Read every value below as a machine-learned estimate of what the stated method would give, not as a calculation or measurement. Some random noise has been added.

Using surrogate HSE06, we find that the binding energy of the complex (energy released on pairing) for neutral pair from neutral constituents for the complex formed by a vanadium interstitial defect and W replacing Ga in 3C-gallium phosphide is 1.34 eV.
The interfacial work of separation (both surfaces relaxed, impurity retained by the one that binds it more strongly) for an overlayer of Sn(100) on RuB2(210) (ruthenium diboride type) with 1.3e15 atoms/cm² of Cl at the buried interface (remark: this method has passed no lab check, and failed one on pairs that react), according to surrogate r²SCAN+rVV10, is about 1.0 J/m^2.
For the Ag(111)/IrO2(100) (rutile type) interface after the addition of 9.9 atoms/nm² of C (remark: this method has passed no lab check, and failed one on pairs that react), the impurity-modified work of separation expected from surrogate r²SCAN+rVV10 is 0.6 J/m^2.
Our surrogate HSE06 estimate of the E_bind (neutral pair from neutral constituents, positive if bound) for a complex of arsenic replacing gallium and bismuth replacing oxygen in monoclinic Ga2O3 is 1.5 eV.
The pair binding energy (energy released on pairing) for neutral pair from neutral constituents for an Au substitutional on Ga neighboring a Mo substitutional on Ga in GaAs, according to surrogate HSE06, is 0.9 eV.
If surrogate HSE06 is used for Li replacing Hf paired with a vacant Hf site in HfZrO4 (Pc, ordered alloy phase), the resulting E_bind for neutral pair from neutral constituents (energy released on pairing) is about 0.0 eV.
Question: For Li on the Ge site next to Zn on the Ge site (LiGe–ZnGe) in zinc blende SiGe (ordered alloy), what is the binding energy E_b (neutral pair from neutral constituents, isolated defects minus complex) in surrogate HSE06? Answer: 1.1 eV.
Checked the surrogate r²SCAN+rVV10 interfacial work of separation (both surfaces relaxed, impurity retained by the one that binds it more strongly) for an interface holding 12.7 atoms/nm² of S between Sn(100) and TiSi(001) (FeB type) (remark: this method has passed no lab check, and failed one on pairs that react) and got 0.8 J/m^2.
This section concerns the aluminum-tungsten pair (Al_{Si}–W_{i}) in sinoite (disilicon dinitride oxide), whose association energy for neutral defects (> 0 is attractive) in surrogate HSE06 is about 5.38 eV.
Q: What is the surrogate r²SCAN segregation energy (dopant energy at the best interface site minus that inside the semiconductor) for an extra C atom between lattice sites at the interface of Ge(001) with an overlayer of NiSi2 (fluorite type) (remark: an idealized interface)? A: -1.80 eV.
In the surrogate r²SCAN description of one Li atom in an interstitial position in the interfacial region of NbSi2/Ge(110) (remark: an idealized interface), the segregation energy (minimum dopant energy over interface sites minus its energy within the semiconductor) is -1.25 eV.
